Compound & Symmetry & Theory & Result \\
\hline
K₂PbSnIBrF₄(-112) & P-1 & ML-r2SCAN+rVV10 & ionization potential 5.5 eV \\
Ru$_2$Sc$_2$Sr$_5$O$_{13}$ & Cmcm & ML-HSE06 & predicted band gap 2.2 eV \\
glassy Si-La-Al-O (cation ratio Si:La:Al = 56:33:11) & - & an ML model of a learned potential & density 3.8 g/cm³ \\
AlZn$_2$AgSe$_4$(110) slab & I$\bar{4}$2m & ML-r2SCAN+rVV10 & surface energy 0.5 J/m2 \\